A fitted model's guesses for real and hypothetical materials (not first-principles results):

ML-r2SCAN+rVV10 with HSE06 band edges run on Fm-3m SrF2 (110) on top of P21/c Ba2Bi2O5 (100) finished: valence-band offset (SrF2 minus Ba2Bi2O5) = -3.85 eV
ML-r2SCAN+rVV10 run on monolayer arsenene on Pb(111) finished: unrelaxed separation energy per unit area = 0.41 J/m^2
ML-HSE06 run on amorphous Mg-Si-O-N (cation ratio Mg:Si = 68:32, N/(N+O) = 0.22) (remark: a learned potential made the glass) finished: predicted E_g including tail states = 3.93 eV
ML-r2SCAN with HSE06 band edges run on ZnCa2AsP (Cmc21), Na-for-Ca substitution (remark: further charges may be stable) finished: acceptor ionization energy (0/-1) = 0.01 eV
ML-r²SCAN run on VNb4Se4 (I4/m) finished: predicted VBM–CBM gap = 0.00 eV
ML-r2SCAN+rVV10 with HSE06 band edges run on BS (R-3m), H interstitial (remark: further charges may be stable) finished: trap level E_t − E_v (+1/0) = 1.47 eV
ML-r2SCAN+U run on Mg3Si4NiTe4O24 (P312) finished: hole effective mass m_p* = 10.0 m₀
ML-HSE06+SOC run on interface of ZnSTe (Te fraction 0.1875) with Zn0.4375Cd0.5625Se0.1875Te0.8125, strained to Zn0.5625Cd0.4375Te (001) (remark: this method failed a lab check) finished: valence-band offset (ZnS0.8125Te0.1875 minus Zn0.4375Cd0.5625Se0.1875Te0.8125) = -0.16 eV
ML-RPBE run on RaAl2Nd (Fm-3m), (110) slab finished: adsorption energy of atomic nitrogen at the GGA-RPBE level = -1.23 eV
ML-r2SCAN and r2SCAN+rVV10 run on Ga3InSe5 (C2) finished: static dielectric constant κ = 18.7
ML-r²SCAN run on Be2MnY4 (R-3m) finished: Drude plasma frequency = 2.13 eV
ML-r²SCAN run on Na2VHO2 (C2/m) finished: direction-averaged coefficient of linear thermal expansion (CLTE) at room temperature = 17.9 ×10⁻⁶ K⁻¹